# Values estimated by a neural network

ML-HSE06 hybrid DFT gives F2 I1 Na1 O2 in Pca2_1, orthorhombic an electronic permittivity of 2.51.
ML-r2SCAN and r2SCAN+rVV10 gives Sr7Mg8Sc2Se18 in P-3m1 an electronic permittivity of 5.54.
ML-HSEsol predicts that calcium cyanamide in Pnnm, orthorhombic has an electronic permittivity of 3.09.
ML-r2SCAN+rVV10 and PBEsol+U predicts that Mn3Sb4(N2H4)2(OH)2S8 in P-1 has an electronic permittivity of 6.86.
ML-HSE06 hybrid DFT gives O9 Sr3 Y4 in R3, rhombohedral an electronic permittivity of 3.45.
ML-HSE06, on the structure from r2SCAN+U predicts that Na2NiTiO4 in C2/c has an electronic permittivity of 3.87.
ML-HSE06 hybrid DFT predicts that H14Pb3C23N8O9 in C2/c, monoclinic has an electronic permittivity of 3.23.
ML-r2SCAN+U gives Mn1 Nb6 O24 Sc5 in P-1, triclinic an electronic permittivity of 5.00.
ML-r2SCAN+U and HSE06 gives CoMnSc2O6 in P21/c an electronic permittivity of 5.63.
ML-r2SCAN meta-GGA gives As7 Ir1 Os1 Si1 in P3m1, trigonal an electronic permittivity by r2SCAN of 18.4.
ML-r2SCAN meta-GGA gives Cs3 F5 O1 Ti1 in I4mm, tetragonal an electronic permittivity of 2.37.
ML-r2SCAN meta-GGA gives AmBO3 in C2/c an electronic permittivity by r2SCAN of 4.36.
ML-r2SCAN meta-GGA gives B2 Mo2 O13 U2 in P-1, triclinic an electronic permittivity by r2SCAN of 5.17.
ML-HSE06 hybrid DFT predicts that Fe2 O8 P2 Ra1 in P2_1/c, monoclinic has an electronic permittivity of 2.94.
ML-r2SCAN meta-GGA predicts that K4 Pr2 S5 Se2 in P2, monoclinic has an electronic permittivity by r2SCAN of 4.79.
ML-r2SCAN meta-GGA gives tin(II) metaphosphate in R-3, rhombohedral an electronic permittivity by r2SCAN of 2.99.
ML-HSE06 hybrid DFT predicts that Mg1 S14 Si2 Y6 in Cmcm, orthorhombic has an electronic permittivity of 6.05.
ML-r2SCAN meta-GGA predicts that rutile-type calcium chloride has an electronic permittivity of 2.65.
ML-r2SCAN and HSE06 predicts that Ba2 Hf2 O12 Si3 in P2_13, cubic has an electronic permittivity of 3.02.
ML-HSE06 hybrid DFT gives Mg1 N1 P1 Th1 in P4/nmm, tetragonal an electronic permittivity of 8.4.
ML-r2SCANh gives Cs3 Hf4 N14 Ra1 Re3 in Cmme, orthorhombic an electronic permittivity of 5.03.
ML-r2SCAN meta-GGA gives LiCl in P-3 an electronic permittivity of 2.47.
ML-r2SCAN meta-GGA predicts that O4 Te1 Ti1 in Pnna, orthorhombic has an electronic permittivity by r2SCAN of 5.61.
ML-r2SCAN meta-GGA gives K2Li3Bi5S5Br10 in P-42m an electronic permittivity by r2SCAN of 5.51.
ML-r2SCAN meta-GGA gives S4 Se1 Te2 Y4 in C2/m, monoclinic an electronic permittivity of 7.10.
ML-r2SCANh gives Ga5 S8 Sc3 Se4 in P6_222, hexagonal an electronic permittivity of 6.11.
ML-B3LYP predicts that cadmium gallate in I4_1/a, tetragonal has an electronic permittivity of 3.76.
ML-HSE06 hybrid DFT predicts that Sc3 Te6 Y1 in Fdd2, orthorhombic has an electronic permittivity of 9.8.
ML-r2SCAN meta-GGA gives B1 Bi1 Ca1 S4 in C2/m, monoclinic an electronic permittivity by r2SCAN of 6.25.
ML-HSE06 hybrid DFT gives Zn2PtO4 in Cmmm an electronic permittivity of 4.86.
ML-HSE06 hybrid DFT gives C8H10Cu2I3NO2 in P-1, triclinic an electronic permittivity of 3.51.
ML-HSE06 hybrid DFT predicts that Co2 Ga2 Ni3 Ru1 Sb4 Ti6 in I-42d, tetragonal has an electronic permittivity of 19.1.